The following values are all machine-learning estimates of the named functional's results, rather than calculations or measurements. Some random noise has been added.

Turning to a pair of adjacent defects in rutile GeO2 comprising an extra Sc atom between lattice sites and S occupying one O site, the ML-estimated HSE06 association energy (energy released on pairing, with all species neutral) amounts to 0.40 eV.
What does ML-estimated HSE06 give for the defect-pair binding energy (all species neutral, positive for attraction) of the 1NN complex of interstitial S with one Ni atom in place of a host Ge atom in SiGe, ordered as zinc blende (the real alloy is random)? 1.31 eV.
For ScGe (CrB type) on Si(110) with an interstitial Ti atom at the interface (remark: an idealized interface), the energy of segregation (dopant at the optimal interface site minus dopant in the semiconductor) expected from ML-estimated r2SCAN is -2.12 eV.
Method: ML-estimated HSE06; property: defect-pair binding energy (all species neutral, positive for attraction); structure: a defect pair in fluorite CeO2 with the Mo interstitial next to Pt on the Ce sublattice; value: 3.57 eV.
The interstitial-to-cluster binding energy obtained with ML-estimated HSE06 for a vacancy with three Te on neighbouring lattice sites in Si (Fd-3m) with a single Fe interstitial attached (remark: all defects neutral) is 1.33 eV.
For substitutional As placed at the EuSi2 (ThSi2 type)-on-Si(110) interface (remark: an idealized interface), the segregation energy per dopant atom at the ML-estimated r2SCAN level of theory is -1.7 eV.
Going by ML-estimated r2SCAN+rVV10, the relaxed work of adhesion for the TiN(001)/BaO-ended BaTiO3(001) (cubic perovskite structure) interface with an amount of Mg equivalent to 1/4 ML (remark: this method failed a lab check: a work of adhesion's change between two substrates) should be about 0.7 J/m2.
Note that the ML-estimated HSE06 binding energy (energy released when two neutral defects form a neutral pair) for the H interstitial adjacent to substitutional W on the Mo site in bulk 2H-MoS2 is 1.39 eV.
Estimated neutral complex binding energy for a pair of adjacent defects in germanium comprising the O_i defect and an interstitial Au atom (ML-estimated HSE06): about 0.96 eV.
For reference, the ML-estimated r2SCAN segregation energy for the Al-on-Si substitution at the plane of contact between Ti3Pt5 and Si(110) (remark: an idealized interface) is -1.5 eV.
In the case of a single Cu interstitial added to a dopant-vacancy complex of composition P4V in germanium, the incremental binding energy (separate cluster and interstitial minus the combined complex, all neutral) from ML-estimated HSE06 is 3.43 eV.
The ML-estimated HSE06 prediction for the defect-defect binding energy of the first-neighbour pair formed by F occupying one N site and one vanadium atom in an interstitial position in BN (P63/mmc) (remark: all defects neutral) is 3.04 eV.
Entry for the Pd(111)/rock salt-type BaO(001) interface with 7.0 atoms of B per square nanometre (remark: not checked against measurements): ML-estimated r2SCAN work of separation (relaxed, with the impurity staying on whichever surface gives the lower energy) = 2.85 J/m².
System: the NiAl(110)/BeAl2O4(100) (olivine structure) junction incorporating 5.2 atoms of F per square nanometre (remark: this method failed a lab check: a work of adhesion's change between two substrates); functional: ML-estimated r2SCAN+rVV10; relaxed work of separation (impurity left on the energetically preferred surface): 1.6 J/m2.
The ML-estimated HSE06 binding energy (neutral pair relative to its separate neutral parts, positive if bound) for an interstitial Cl atom paired with Ni on a host lattice site at nearest-neighbour distance in germanium is 0.75 eV.
For the segregation energy (negative when the best interface site is more stable than a site inside the semiconductor) for an extra Cl atom between lattice sites at the interface that Si(110) forms with Pb (remark: an idealized interface), the ML-estimated r2SCAN value is about -3.1 eV.
